# Learned estimates of DFT results

Q: What does ML-HSE give for the (100) surface of Na2CuAs (space group Cmcm) (from the bulk band edges)?
A: The E_vac − E_VBM is 2.65 eV.

Task: estimate the ML-HSE result for the (011̄2) Ra₂AcSbO₆ surface (space group R3̄) (from the bulk band edges).
Answer: E_vac − E_VBM 4.86 eV

Task: estimate the ML-HSE result for the (001) YLuO₃ surface (space group Pnma) (from the bulk band edges).
Answer: E_vac − E_VBM 6.10 eV

Q: What does ML-r²SCAN give for a (001)-oriented surface of lithium chromate (Li₂CrO₄) (space group Cmcm) (from the bulk band edges)?
A: The E_vac − E_VBM is 7.21 eV.

Task: estimate the ML-HSE result for the (102̄) K₂Li₂TiO₄ surface (space group P2₁/c) (from the bulk band edges).
Answer: E_vac − E_VBM 5.12 eV

Q: What does ML-HSE give for the (103̄) Ba₂P₇Cl surface (space group P2₁/m) (from the bulk band edges)?
A: The E_vac − E_VBM is 4.87 eV.

Q: What does ML-r²SCAN give for the (031) K₂Tl₃Ag₅Te₅ surface (space group Pnma) (from the bulk band edges)?
A: The E_vac − E_VBM is 4.31 eV.

Q: What does ML-r2SCAN+rVV10 give for the (110) Al₄C₂SeS surface (space group I4̄) (from the bulk band edges)?
A: The E_vac − E_VBM is 5.96 eV.

Task: estimate the ML-r²SCAN result for the (010) Cs₂Li₂GeO₄ surface (space group P1̄) (from the bulk band edges).
Answer: E_vac − E_VBM 3.28 eV

Q: What does ML-r²SCAN give for the (100) Mn(PO₃)₂ surface (space group Pa3̄) (from the bulk band edges)?
A: The E_vac − E_VBM is 7.85 eV.

Task: estimate the ML-HSE result for the (100) Ba₂Sn surface (space group Fm3̄m) (from the bulk band edges).
Answer: E_vac − E_VBM 2.41 eV

Q: What does ML-HSE give for the (101̄) Ca₃Sn₂P₄ surface (space group P2₁/c) (from the bulk band edges)?
A: The E_vac − E_VBM is 4.44 eV.

Q: What does ML-r²SCAN give for the (100) surface of Cu2CdO4 (space group Fd-3m) (from the bulk band edges)?
A: The E_vac − E_VBM is 5.89 eV.

Q: What does ML-r²SCAN give for the (100) surface of BaB4O7 (space group Cmcm) (from the bulk band edges)?
A: The E_vac − E_VBM is 6.71 eV.

Task: estimate the ML-HSE result for a (100)-oriented surface of strontium metaniobate (SrNb₂O₆) (space group Pmma) (from the bulk band edges).
Answer: E_vac − E_VBM 6.92 eV

Task: estimate the ML-HSE result for a (001)-oriented surface of TbO(OC) (space group P2₁/m) (from the bulk band edges) (remark: 4f levels left out).
Answer: E_vac − E_VBM 6.16 eV

Q: What does ML-r2SCAN+rVV10 give for a (111)-oriented surface of cesium hexabromopalladate(IV) (Cs₂PdBr₆) (space group Fm3̄m) (from the bulk band edges)?
A: The E_vac − E_VBM is 6.40 eV.

Task: estimate the ML-r²SCAN result for the (001) CsSiTe₃ surface (space group Pca2₁) (from the bulk band edges).
Answer: E_vac − E_VBM 4.37 eV

Q: What does ML-r2SCAN+U give for the (101̄) Sr₂CoMoO₆ surface (space group P2₁/c) (from the bulk band edges)?
A: The E_vac − E_VBM is 5.91 eV.

Task: estimate the ML-r²SCAN result for the (110) surface of MnP2S6 (space group C2/c) (from the bulk band edges).
Answer: E_vac − E_VBM 6.08 eV

Task: estimate the ML-r2SCAN+rVV10 result for the (001) Al₂GeSiTe₆ surface (space group P1̄) (from the bulk band edges).
Answer: E_vac − E_VBM 5.22 eV

Task: estimate the ML-HSE result for the (312̄) ZnNi₄O₅ surface (space group C2/m) (from the bulk band edges).
Answer: E_vac − E_VBM 5.68 eV

Task: estimate the ML-HSE result for the (001) TiB₄O₂N₄ surface (space group Immm) (from the bulk band edges).
Answer: E_vac − E_VBM 6.99 eV

Q: What does ML-HSE give for the (101) In₂TeS₄ surface (space group I4/m) (from the bulk band edges)?
A: The E_vac − E_VBM is 6.39 eV.